ML estimates (not first-principles results):

Within ML-DFT-r2SCAN, Y$_{3}$ScZn$_{3}$GaAu$_{2}$ [C2/m] is found to have a plasma frequency of 3.03 eV.

VWRh$_{6}$ [P$\bar{6}$m2] was studied in ML-DFT-r2SCAN, where its plasma frequency equals 4.69 eV.

Within ML-DFT-r2SCAN, V$_{4}$Zn$_{4}$InIrRu [C2/m] is found to have a plasma frequency of 2.13 eV.

LaMg$_{5}$Al$_{15}$NiP [C2] was studied in ML-DFT-r2SCAN, where its plasma frequency equals 4.08 eV.

In$_{5}$Ga$_{6}$Sn [C2/m] was studied in ML-DFT-r2SCAN, where its plasma frequency equals 8.45 eV.

Pd$_{5}$AuIn$_{6}$ [Cmmm] was studied in ML-DFT-r2SCAN, where its plasma frequency equals 7.17 eV.

RhPdSb [P4/nmm] was studied in ML-DFT-r2SCAN, where its plasma frequency equals 3.21 eV.

Within ML-DFT-r2SCAN, LaCu$_{2}$Sn$_{2}$ [I4/mmm] is found to have a plasma frequency of 4.65 eV.

Within ML-DFT-r2SCAN, BaRhZn$_{2}$Ga [P4/mmm] is found to have a plasma frequency of 3.01 eV.

Within ML-DFT-r2SCAN, Sn$_{6}$PO$_{5}$ [Pmma] is found to have a plasma frequency of 2.78 eV.

CoC4 [P2/c] was studied in ML-r2SCAN, from the Fermi surface, where its average Drude plasma frequency equals 2.87 eV.

Within ML-DFT-r2SCAN, TiW$_{14}$Zn [Cmmm] is found to have a plasma frequency of 4.49 eV.

Within ML-r2SCAN, from the Fermi surface, Ni$_{5}$Zn [P$\bar{6}$2m] is found to have an average Drude plasma frequency of 5.29 eV.

Within ML-DFT-r2SCAN, Co$_{8}$NiSi$_{4}$Pd$_{2}$ [I$\bar{4}$2m] is found to have a plasma frequency of 3.59 eV.

Within ML-DFT-r2SCAN, TiMn$_{2}$Ga$_{10}$Ni$_{2}$As [I4mm] is found to have a plasma frequency of 2.84 eV.

Within ML-DFT-r2SCAN, Y$_{3}$PtSn$_{3}$Si$_{2}$ [P$\bar{6}$2m] is found to have a plasma frequency of 3.96 eV.